Estimated by a model fitted to DFT

TaN(11-20) [P-62m] on top of rhombohedral LiPb(11-20) / surrogate r2SCAN+rVV10 / work of separation (WoS) 1.58 J m⁻²
Al3Sc(111) on N-ended Ti3AlN(001) (antiperovskite structure) / surrogate r2SCAN+rVV10 (remark: this method has passed no lab check, and failed one on pairs that react) / interfacial cleavage energy 2.46 J m⁻²
cubic SrSe(100) on top of orthorhombic Na2PtO2(010) / surrogate r2SCAN+rVV10 / work of separation (WoS) 0.74 J m⁻²
Pt(001) on top of MgCO3(10−14) / surrogate r2SCAN+rVV10 (remark: this method failed a lab check: a work of adhesion's change between two substrates) / interfacial cleavage energy 0.61 J m⁻²
Pm-3m BaMoO3(100) on P63/mmc V2AlC(0001) / surrogate r2SCAN+rVV10 / work of separation (WoS) 3.87 J m⁻²
orthorhombic ScSi(001) on top of orthorhombic LaRh(010) / surrogate r2SCAN+rVV10 / work of separation (WoS) 1.94 J m⁻²
Fd-3m HfMo2(111) on R-3m Bi2Te3(0001) / surrogate r2SCAN+rVV10 (remark: this method failed a lab check: work of separation) / work of separation (WoS) 2.22 J m⁻²
F-43m BP(110) on Fd-3m Y2Ti2O7(110) / surrogate r2SCAN+rVV10 / work of separation (WoS) 0.79 J m⁻²
trigonal HfTe2(0001) on top of cubic CoSi(111) / surrogate r2SCAN+rVV10 / work of separation (WoS) 1.23 J m⁻²
α-Po(100) on top of cubic Mo3Ge(100) / surrogate r2SCAN+rVV10 / work of separation (WoS) 2.4 J m⁻²
orthorhombic ThS2(100) on top of cubic Si(100) / surrogate r2SCAN+rVV10 / work of separation (WoS) 1.42 J m⁻²
cubic Laves phase YPt2(110) on top of hexagonal Hf5Si3(10-10) / surrogate r2SCAN+rVV10 / work of separation (WoS) 4.77 J m⁻²